Surrogate-model predictions

Within ML-r2SCAN+rVV10, the β′-NbRu(110)/tetragonal Hf2Si(101) interface is found to have an interface separation energy of 4.66 J/m^2.

Within ML-r2SCAN+rVV10, the tetragonal SrGa4(112)/rhombohedral Ni3Se2(10-11) interface is found to have an interface separation energy of 1.2 J/m^2.

Within ML-r2SCAN+rVV10, the tetragonal VNi3(001)/hexagonal Yb3Si5(10-11) interface is found to have an interface separation energy of 3.32 J/m^2.

CuZn(110) in contact with TaN-ended Ta2N(−12−11) was studied in ML-r2SCAN+rVV10 (remark: this method has passed no lab check, and failed one on pairs that react), where its work of interfacial separation per unit area equals 3.09 J/m^2.

the cubic Mg3NF3(100)/cubic GaAs(100) interface was studied in ML-r2SCAN+rVV10, where its interface separation energy equals 1.08 J/m^2.

Within ML-r2SCAN+rVV10, I4/mmm In(001) on Fd-3m YNi2(110) is found to have an interface separation energy of 2.64 J/m^2.

Within ML-r2SCAN+rVV10, the tetragonal TiAl(001)/hexagonal SrPd5(0001) interface is found to have an interface separation energy of 5.33 J/m^2.

Pbcm TlF(100) on Fm-3m LuN(100) was studied in ML-r2SCAN+rVV10, where its interface separation energy equals 0.61 J/m^2.

the cubic V3Si(100)/hexagonal TiSe(10-10) interface was studied in ML-r2SCAN+rVV10, where its interface separation energy equals 2.69 J/m^2.

the orthorhombic Pd3Te2(021)/body-centered tetragonal In(101) interface was studied in ML-r2SCAN+rVV10, where its interface separation energy equals 1.84 J/m^2.

Bi(0001) in contact with Ta2O5(111) was studied in ML-r2SCAN+rVV10 (remark: this method failed a lab check: a work of adhesion's change between two substrates), where its work of interfacial separation per unit area equals 0.32 J/m^2.

Ag(111) in contact with Sc-ended ScB2(11−21) was studied in ML-r2SCAN+rVV10 (remark: this method has passed no lab check, and failed one on pairs that react), where its work of interfacial separation per unit area equals 1.75 J/m^2.

Within ML-r2SCAN+rVV10, Mg(0001) on TiSi2(111) (C49 structure) (remark: this method has passed no lab check, and failed one on pairs that react) is found to have a work of interfacial separation per unit area of 1.64 J/m^2.

the rhombohedral Sb(0001)/cubic ZnS(111)B interface was studied in ML-r2SCAN+rVV10 (remark: this method failed a lab check: work of separation), where its interface separation energy equals 0.42 J/m^2.

P63/mmc NbSe2(0001) on P-6m2 MoC(10-10) was studied in ML-r2SCAN+rVV10, where its interface separation energy equals 0.64 J/m^2.

the tetragonal TaO2(100)/tetragonal MoSi2(001) interface was studied in ML-r2SCAN+rVV10, where its interface separation energy equals 1.47 J/m^2.